Surrogate-model predictions

{"compound": "Fd-3m La2Sn2O7(100) on Fm-3m RbBr(100)", "method": "ML-r2SCAN+rVV10", "interface separation energy [J/m2]": 0.6}
{"compound": "Ni3P(101)/MoSi2(101) interface", "method": "ML-r2SCAN+rVV10", "interface separation energy [J/m2]": 4.1}
{"compound": "HoTl(111)/WS2(0001) interface", "method": "ML-r2SCAN+rVV10", "remark": "this method failed a lab check: work of separation", "interface separation energy [J/m2]": 1.2}
{"compound": "Ti(0001)/CeO2(110) (fluorite structure) interface", "method": "ML-r2SCAN+rVV10", "remark": "this method failed a lab check: a work of adhesion's change between two substrates", "work of interfacial separation per unit area [J/m2]": 3.7}
{"compound": "BaSnO3(100)/NaH(100) interface", "method": "ML-r2SCAN+rVV10", "interface separation energy [J/m2]": 1.5}
{"compound": "Pt3Te4(0001)/ThNi2(0001) interface", "method": "ML-r2SCAN+rVV10", "interface separation energy [J/m2]": 2.4}
{"compound": "Pm-3m CuAu3(110) on P4/nmm PrOI(001)", "method": "ML-r2SCAN+rVV10", "remark": "this method failed a lab check: work of separation", "interface separation energy [J/m2]": 0.4}
{"compound": "Au(111)/Li(111) interface", "method": "ML-r2SCAN+rVV10", "interface separation energy [J/m2]": 2.4}
{"compound": "Ta(110)/InGaSb2(001) [zincblende (100)] interface", "method": "ML-r2SCAN+rVV10", "remark": "this method failed a lab check: work of separation", "interface separation energy [J/m2]": 2.6}
{"compound": "WP2(010)/Pm(0001) interface", "method": "ML-r2SCAN+rVV10", "interface separation energy [J/m2]": 3.1}
{"compound": "Pm-3m Pd3Sn(110) on R3m BaTiO3(11-20)", "method": "ML-r2SCAN+rVV10", "remark": "this method failed a lab check: work of separation", "interface separation energy [J/m2]": 1.2}
{"compound": "Pd2B(101)/WSe2(0001) interface", "method": "ML-r2SCAN+rVV10", "remark": "this method failed a lab check: work of separation", "interface separation energy [J/m2]": 0.8}
{"compound": "PtCoO2(01-12)/PbS(110) interface", "method": "ML-r2SCAN+rVV10", "remark": "this method failed a lab check: work of separation", "interface separation energy [J/m2]": 1.2}
{"compound": "Im-3m Li(111) on Pbam Y4C5(010)", "method": "ML-r2SCAN+rVV10", "interface separation energy [J/m2]": 2.2}
{"compound": "NbO(100)/NiAl(110) interface", "method": "ML-r2SCAN+rVV10", "interface separation energy [J/m2]": 3.3}
{"compound": "K2PdCl4(001)/NaF(100) interface", "method": "ML-r2SCAN+rVV10", "interface separation energy [J/m2]": 0.2}
{"compound": "P63/mmc Mg(0001) on P6/mmm ScB2(11-20)", "method": "ML-r2SCAN+rVV10", "interface separation energy [J/m2]": 2.3}
{"compound": "P-6m2 LiPd(0001) on R-3m CdCl2(0001)", "method": "ML-r2SCAN+rVV10", "remark": "this method failed a lab check: work of separation", "interface separation energy [J/m2]": 1.3}
{"compound": "TaC(100)/Bi2O2Te(101) interface", "method": "ML-r2SCAN+rVV10", "remark": "this method failed a lab check: work of separation", "interface separation energy [J/m2]": 0.7}
{"compound": "HfB2(10-11)/V3B2(100) interface", "method": "ML-r2SCAN+rVV10", "interface separation energy [J/m2]": 4.6}
{"compound": "GaP(110)/Cu2S(100) interface", "method": "ML-r2SCAN+rVV10", "interface separation energy [J/m2]": 0.8}
{"compound": "P63/mmc Cd(0001) on Fm-3m SrS(100)", "method": "ML-r2SCAN+rVV10", "remark": "this method failed a lab check: work of separation", "interface separation energy [J/m2]": 0.5}
{"compound": "Ag2BaGeS4(001)/SiO2(001) [P4_12_12] interface", "method": "ML-r2SCAN+rVV10", "interface separation energy [J/m2]": 1.6}
{"compound": "WN(10-10)/NdB3O6(10-1) interface", "method": "ML-r2SCAN+rVV10", "remark": "this method failed a lab check: work of separation", "interface separation energy [J/m2]": 0.7}